Estimates only: a machine-learned model predicted what each named method would give, and no value below is a calculation or measurement. Some random noise has been added.

For the Cr (110)/VSi-terminated V3Si (001) boundary decorated with 3.8 atoms of S per square nanometre (remark: not checked against measurements), the ML-r2SCAN interfacial work of separation (both surfaces relaxed, impurity retained by the one that binds it more strongly) is 2.9 J/m2.
For K (110)/Ta-terminated tungsten carbide-structured TaN (0001) with 6.7 atoms of O per square nanometre between film and substrate (remark: this method has passed no lab check, and failed one on pairs that react), ML-r2SCAN+rVV10 gives the relaxed separation work as about 0.9 J/m2.
Density functional theory with ML-r2SCAN puts the interfacial work of separation for the Sn (100)/baddeleyite-structured HfO2 (001) stack with F at a dose of 3.8e14 cm^-2 between the layers (remark: not checked against measurements) at 1.21 J/m2.
For the work of separation (relaxed separated slabs minus the joined interface, per unit area, with the impurity on its preferred side) for a layer of Pd (001) on a substrate of RuO2 (100) with 0.82 ML of F sandwiched between them (remark: this method has passed no lab check, and failed one on pairs that react), the ML-r2SCAN+rVV10 value is about 1.8 J/m2.
The work of separation after relaxation that ML-r2SCAN+rVV10 assigns to Rh (001) deposited over 7.5 atoms/nm² of H on 4H-structured SiC (10-10) (remark: this method failed its lab check) is about 2.3 J/m2.
We consider the Ca (111)/Al-terminated Ti2AlC (0001) boundary decorated with an amount of C equivalent to 1/4 ML (remark: not checked against measurements), for which the ML-r2SCAN relaxed interfacial work of separation is 1.9 J/m2.
The ML-r2SCAN+rVV10 functional places the relaxed separation work for the Mo (110)/Sr-terminated SrZrO3 (101) boundary decorated with 10.4 Cr atoms per square nanometre (remark: this method failed a lab check: a work of adhesion's change between two substrates) at 2.1 J/m2.
For the relaxed work of adhesion for the Bi (0001)/Mo-terminated MoB2 (0001) boundary decorated with 1.3e15 N atoms per square centimetre (remark: not checked against measurements), the ML-r2SCAN value is about 0.2 J/m2.
ML-r2SCAN relaxed work of separation (cost per unit area of detaching the film, with the impurity on the more favourable face) for In (101) deposited over O at a dose of 1.0e15 cm^-2 on NbSi2 (0001) (remark: not checked against measurements): 0.38 J/m2.
According to ML-r2SCAN+rVV10, the separation energy per unit area (after relaxation, impurity kept on the side that minimizes the energy) for baddeleyite-structured ZrO2 (111) coated with Cr (110), with 12.1 atoms/nm² of O at the boundary (remark: this method failed a lab check: a work of adhesion's change between two substrates) equals 1.0 J/m2.
For the relaxed interfacial work of separation of Sn (100) deposited over F at an areal density of 12.8 nm^-2 on RuB2 (210) (remark: not checked against measurements), ML-r2SCAN yields 0.6 J/m2.
The relaxed separation work (lower of the values for leaving the impurity on the film or on the substrate) obtained with ML-r2SCAN+rVV10 for Cu (111) on Nb-terminated NbB2 (0001) with 4.0e14 P atoms per square centimetre between them (remark: this method has passed no lab check, and failed one on pairs that react) is 2.84 J/m2.
In the case of Mo (110) in contact with Mo2N (001) across an interface containing P at 12.9 atoms per nm² (remark: not checked against measurements), the interfacial work of separation (both surfaces relaxed, impurity retained by the one that binds it more strongly) from ML-r2SCAN is 1.9 J/m2.
